Surrogate-model predictions

## Zr2Se(100) on top of ThNi2(0001)
ML-predicted r2SCAN+rVV10 results
work of separation per unit area: 3.1 J m-2